Estimates from a network trained on simulations for possibly hypothetical materials (not first-principles results):

According to an ML model of a dielectric-dependent hybrid with spin–orbit coupling, the La0.5Bi0.5ScO3–KTa0.25Sb0.75O3 heterointerface (substrate: YInO3(001)) (remark: this method failed a lab check) has a band offset CBM(KTa0.25Sb0.75O3) − CBM(La0.5Bi0.5ScO3) of -2.34 eV.
At the ML-r2SCAN meta-GGA level, Pd2In [Pnma] shows a ρ(300 K) of 10.7 μΩ·cm.
At the ML-r2SCAN meta-GGA level, ZrTa2C [P4/nmm] shows a formation enthalpy of -0.47 eV per atom.
According to ML-r2SCAN+rVV10, the (110) surface plane of CaTe4Y5 [I4/m] has an E_vac − EF of 2.93 eV.
According to an ML model of a dielectric-dependent hybrid with spin–orbit coupling, the YLuO3–SrSnO3 heterointerface (substrate: KNbO3(001)) (remark: this method failed a lab check) has a band offset VBM(YLuO3) − VBM(SrSnO3) of 1.22 eV.
At the ML-r2SCAN+rVV10 with HSE06 band edges level, a cubic Laves phase ZrW2(100)/cubic CsCl(110) stack (remark: this method failed a lab check) shows an n-SBH of 1.65 eV.
According to ML-HSE06 hybrid DFT, the point defect Al_Ge in Be2GeS4 [I-4] (remark: further charges may be stable) has an acceptor ionization energy (0/−) of 0.35 eV.
At the ML-r2SCAN meta-GGA level, Al2Ni2PtRhTi2 [P-4m2] shows a formation enthalpy of -0.82 eV per atom.